Machine-learning estimates, not calculations

Within estimated r2SCAN+rVV10, Pm-3m NdHg(111) covered by C2/m TaSb2(10-1) is found to have a work per unit area to separate the interface into two free surfaces of 2.02 J/m2. P4/mmm FePt(100) covered by Pm-3m NbO(100) was studied in estimated r2SCAN+rVV10, where its work per unit area to separate the interface into two free surfaces equals 4.07 J/m2. Pmc21 ScAlN2(100) [wurtzite (11-20)] covered by P63/mmc Ho(0001) was studied in estimated r2SCAN+rVV10 (remark: this method failed a lab check: work of separation), where its work per unit area to separate the interface into two free surfaces equals 2.53 J/m2. Within estimated r2SCAN+rVV10, P6/mmm NbAu2(10-10) on Fm-3m Ca(100) is found to have a work per unit area to separate the interface into two free surfaces of 2.88 J/m2. P-3m1 MgO2H2(0001) covered by I-42d CaGeN2(101) was studied in estimated r2SCAN+rVV10, where its work per unit area to separate the interface into two free surfaces equals 1.27 J/m2. Within estimated r2SCAN+rVV10, Pnma GdAlO3(001) covered by Pnma Ir2Si(010) (remark: this method failed a lab check: work of separation) is found to have a work per unit area to separate the interface into two free surfaces of 1.82 J/m2. I4/mcm TlInSe2(100) covered by P63/mmc Mg(10-10) was studied in estimated r2SCAN+rVV10 (remark: this method failed a lab check: work of separation), where its work per unit area to separate the interface into two free surfaces equals 0.74 J/m2. P4mm PbTiO3(210) covered by Fm-3m PbSe(100) was studied in estimated r2SCAN+rVV10, where its work per unit area to separate the interface into two free surfaces equals 0.85 J/m2. Fm-3m VN(100) on Pm-3m KMnF3(100) was studied in estimated r2SCAN+rVV10 (remark: this method failed a lab check: work of separation), where its work per unit area to separate the interface into two free surfaces equals 1.92 J/m2. P63mc AlN(10-10) covered by P63mc CdS(10-10) was studied in estimated r2SCAN+rVV10, where its work per unit area to separate the interface into two free surfaces equals 1.01 J/m2. P63/mmc Hf(10-10) covered by Pm-3m ZrRu(110) was studied in estimated r2SCAN+rVV10, where its work per unit area to separate the interface into two free surfaces equals 3.86 J/m2. Within estimated r2SCAN+rVV10, R-3m CdCN2(11-20) covered by Cmcm ScSi(010) (remark: this method failed a lab check: work of separation) is found to have a work per unit area to separate the interface into two free surfaces of 1.73 J/m2. Within estimated r2SCAN+rVV10, Pm-3m ZrIr3(111) covered by Pm-3n V3Sn(110) is found to have a work per unit area to separate the interface into two free surfaces of 5.34 J/m2. P4/mbm Mo3B2(110) on P63mc BeO(11-20) was studied in estimated r2SCAN+rVV10 (remark: this method failed a lab check: work of separation), where its work per unit area to separate the interface into two free surfaces equals 1.47 J/m2. R-3m KLaTe2(10-14) covered by Fm-3m RbBr(110) was studied in estimated r2SCAN+rVV10, where its work per unit area to separate the interface into two free surfaces equals 0.29 J/m2. Fm-3m Li3Sb(110) covered by Fm-3m Rb2O(110) was studied in estimated r2SCAN+rVV10, where its work per unit area to separate the interface into two free surfaces equals 1 J/m2.